compound  symmetry  method  resistivity at 300 K [μΩ cm]
Mo2Ga2C  P63/mmc  ML-r²SCAN  27.4
tetragonal TaNb2VNiIr  #129  ML-r²SCAN  36.3
cubic HfC  #225  ML-r²SCAN  13.9
cubic Ho3Rh6Ir2  #229  ML-r²SCAN  53
cubic Y2RhIn  #225  ML-r²SCAN  30.2
Mn3Mo  Fm-3m  ML-PBEsol + SOC  52
orthorhombic Y6AlS4  #63  ML-r²SCAN  102
monoclinic Zr2Au3Al2  #12  ML-PBEsol + SOC  44.3
orthorhombic Mg3Ti3MoN6  #51  ML-r²SCAN  52
hexagonal YPt2In  #194  ML-r²SCAN  22.6
monoclinic Fe2Ni5Pt5  #12  ML-PBEsol + SOC  8.4
tetragonal Ca2RuPd  #123  ML-r²SCAN  12.8